Surrogate-model predictions

At the ML-HSE06 level, Fe on Al's site next to interstitial Ni in wurtzite AlN (space group P63mc) (remark: shallow levels aren't counted) shows a charge transition level (0/-1) below the conduction band minimum of 2.17 eV.

At the ML-estimated HSE06 level, the N_i defect and the Mn_i defect side by side in hexagonal GaN (remark: shallow levels aren't counted) shows a ε(+1/0) measured down from the conduction band edge of 0.79 eV.

According to estimated HSE06, an interstitial Mn atom immediately neighbouring substitutional As on the Hf site in o-HfO2 (space group Pca21) (remark: shallow levels aren't counted) has a transition level below conduction band (+3/+2) of 3.66 eV.

According to ML-HSE06, a Mg_Zr substitution next to interstitial Cu in HfZrO4 (space group Pc) (an ordered alloy) (remark: shallow levels aren't counted) has a +2/+1 transition level relative to the CBM (downward) of 5.04 eV.

According to ML-predicted HSE06, Sn on the Al sublattice directly beside one La atom in place of a host Al atom in corundum (Al2O3) (remark: shallow levels aren't counted) has a +1/-1 level below the conduction band minimum of 2.35 eV.

According to ML-HSE06, interstitial Ni in the first coordination shell of one W atom in place of a host La atom in rhombohedral LaAlO3 (space group R-3c) (remark: shallow levels aren't counted) has a charge transition level (+4/+3) below the conduction band minimum of 3.19 eV.

According to ML-HSE06, an interstitial O atom and Ag occupying one Si site side by side in SiGe, ordered as zinc blende (the real alloy is random) (remark: shallow levels aren't counted) has a transition level below conduction band (-1/-2) of 0.15 eV.

According to ML-HSE06, substitutional Se on the Te site next to C substituting for Cd in cubic CdTe (remark: shallow levels aren't counted) has a +2/0 level below the conduction band minimum of 0.75 eV.

According to ML-predicted HSE06, O at an interstitial site in the first coordination shell of the Ni_i defect in β-Ga2O3 (space group C2/m) (remark: shallow levels aren't counted) has a -1/-2 thermodynamic level below the CBM of 0.12 eV.

According to ML-predicted HSE06, the P_In substitutional defect and substitutional N on the O site side by side in bixbyite In2O3 (space group Ia-3) (remark: shallow levels aren't counted) has a transition level below conduction band (+6/+5) of 2.41 eV.

According to ML-predicted HSE06, a complex of a lithium atom occupying a zinc site and an O_i interstitial in zinc-blende ZnSe (remark: shallow levels aren't counted) has a distance of the 0/-1 level below the conduction band of 1.85 eV.

According to ML-HSE06, a Hf_La substitution paired with Ti on the La site in hexagonal La2O3 (space group P-3m1) (remark: shallow levels aren't counted) has a E_C − ε(-1/-2) of 0.38 eV.

At the ML-estimated HSE06 level, interstitial fluorine beside rhenium in place of one molybdenum atom in 2H-MoS2 (space group P63/mmc) (remark: shallow levels aren't counted) shows a E_C − ε(0/-1) of 0.07 eV.

According to ML-HSE06, interstitial F with Ta on the W sublattice as its nearest neighbour in 2H-WSe2 (space group P63/mmc) (remark: shallow levels aren't counted) has a transition level below conduction band (-1/-2) of 1.08 eV.

At the ML-estimated HSE06 level, a complex of strontium substituting for gallium and yttrium replacing a gallium atom in cubic GaSb (remark: shallow levels aren't counted) shows a E_C − ε(0/-1) of 0.71 eV.

At the ML-estimated HSE06 level, K substituting for Ga beside Al at a Ga site in InGaZnO4 (space group P2/m) (an ordered alloy) (remark: shallow levels aren't counted) shows a CBM-referenced depth of ε(+2/+1) of 2.81 eV.

At the surrogate HSE06 level, substitutional Mg on the Ti site in the first coordination shell of one Be atom in place of a host Ti atom in anatase (TiO2) (remark: shallow levels aren't counted) shows a distance of the -2/-4 level below the conduction band of 2.02 eV.

At the ML-HSE06 level, a complex of fluorine substituting for carbon and fluorine at a carbon site in 4H-SiC (remark: shallow levels aren't counted) shows a transition level below conduction band (+4/+2) of 2.44 eV.

At the estimated HSE06 level, a Nb atom occupying a Si site beside substitutional Be on the Si sublattice in beta-Si3N4 (remark: shallow levels aren't counted) shows a charge transition level (+1/0) below the conduction band minimum of 5.61 eV.

According to estimated HSE06, Mo substituting for In with Ga substituting for In as its nearest neighbour in cubic InP (space group F-43m) (remark: shallow levels aren't counted) has a +3/+2 transition level relative to the CBM (downward) of 1.13 eV.

At the surrogate HSE06 level, an extra Fe atom between lattice sites adjacent to the Zn vacancy in zinc-blende ZnS (remark: shallow levels aren't counted) shows a distance of the -1/-2 level below the conduction band of 0.03 eV.

According to estimated HSE06, the Al_Zr-W_Zr complex in monoclinic ZrO2 (space group P21/c) (remark: shallow levels aren't counted) has a +1/0 transition level relative to the CBM (downward) of 1.95 eV.

At the surrogate HSE06 level, interstitial Cl and Cr at an interstitial site on neighbouring sites in zincite (ZnO) (remark: shallow levels aren't counted) shows a +4/+3 level below the conduction band minimum of 2.43 eV.

According to ML-HSE06, Cd on C's site next to Re on C's site in diamond (remark: shallow levels aren't counted) has a 0/-1 thermodynamic level below the CBM of 1.59 eV.

According to ML-estimated HSE06, the nearest-neighbour configuration of substitutional Sc on the Hf site and the Fe interstitial in hafnon, HfSiO4 (remark: shallow levels aren't counted) has a -1/-3 transition level relative to the CBM (downward) of 0.25 eV.

At the ML-predicted HSE06 level, the nearest-neighbour pair of a vacancy on the Ge sublattice and Ti on the Ge sublattice in alpha-quartz GeO2 (space group P3121) (remark: shallow levels aren't counted) shows a E_C − ε(0/-1) of 2.3 eV.

According to ML-HSE06, a complex of Te replacing an O atom and Zr on the Si site in alpha-quartz SiO2 (remark: shallow levels aren't counted) has a depth of the -1/-2 level below the CBM of 0.4 eV.

According to ML-predicted HSE06, the Ta_B substitutional defect directly beside an interstitial Fe atom in c-BN (remark: shallow levels aren't counted) has a CBM-referenced depth of ε(-1/-2) of 0.24 eV.

At the estimated HSE06 level, a single F interstitial as a nearest neighbour of one Na atom in an interstitial position in silicon (remark: shallow levels aren't counted) shows a +2/0 thermodynamic level below the CBM of 0.82 eV.